Approximate values: calculated results with some random noise added.

The entry for vacancy-assisted diffusion of substitutional nickel on molybdenum sites in bcc molybdenum records the approximate r2SCAN Arrhenius activation energy for diffusion as about 4.25 eV.
Approximate r2SCAN predicts the Arrhenius activation energy for diffusion for vacancy-assisted diffusion of substitutional tungsten on aluminum sites in fcc aluminum to be about 4.03 eV.
System: Cr migration by the vacancy mechanism in Ir (Fm-3m, fcc, on Ir's site, paired with a vacancy of Ir); functional: approximate r2SCAN; Arrhenius activation energy for diffusion: 4.1 eV.
In this work, the Arrhenius activation energy for diffusion for vacancy-assisted diffusion of substitutional ruthenium on niobium sites in bcc niobium metal at the approximate r2SCAN level is 4.45 eV.
The short answer is that the approximate r2SCAN Arrhenius activation energy for diffusion for vacancy-assisted diffusion of substitutional copper on nickel sites in fcc nickel is about 2.97 eV.
At the approximate r2SCAN level, the Arrhenius activation energy for diffusion for vacancy-assisted diffusion of substitutional tin on titanium sites in hcp titanium is about 2.8 eV.
The Arrhenius activation energy for diffusion obtained with approximate r2SCAN for vacancy-assisted diffusion of substitutional silver on molybdenum sites in bcc molybdenum is about 4.4 eV.
For reference, the approximate r2SCAN Arrhenius activation energy for diffusion for Mo migration by the vacancy mechanism in W (Im-3m, bcc, on W's site, paired with a vacancy of W) is 5.58 eV.
With the approximate r2SCAN functional, the Arrhenius activation energy for diffusion for Zr migration by the vacancy mechanism in Rh (Fm-3m, fcc, on Rh's site, paired with a vacancy of Rh) works out to 3.2 eV.
System: Al migration by the vacancy mechanism in Mo (Im-3m, bcc, on Mo's site, paired with a vacancy of Mo); functional: approximate r2SCAN; Arrhenius activation energy for diffusion: about 4.70 eV.
Turning to vacancy-assisted diffusion of substitutional rhenium on nickel sites in fcc nickel, the approximate r2SCAN Arrhenius activation energy for diffusion amounts to 3.09 eV.
With approximate r2SCAN, the Arrhenius activation energy for diffusion for vacancy-assisted diffusion of substitutional indium on iridium sites in fcc iridium is about 4.11 eV.
The table lists the approximate r2SCAN Arrhenius activation energy for diffusion for vacancy-assisted diffusion of substitutional silver on aluminum sites in fcc aluminum as about 1.7 eV.
If approximate r2SCAN is used for Cu migration by the vacancy mechanism in Ru (P63/mmc, hcp, on Ru's site, paired with a vacancy of Ru), the resulting Arrhenius activation energy for diffusion is 4.84 eV.
The approximate r2SCAN result for the Arrhenius activation energy for diffusion of vacancy-assisted diffusion of substitutional tantalum on ruthenium sites in hcp ruthenium metal is about 5.21 eV.
What does approximate r2SCAN give for the Arrhenius activation energy for diffusion of vacancy-assisted diffusion of substitutional ruthenium on silver sites in fcc elemental silver? 2.28 eV.
Approximate r2SCAN Arrhenius activation energy for diffusion for vacancy-assisted diffusion of substitutional germanium on titanium sites in hcp titanium: 2.45 eV.
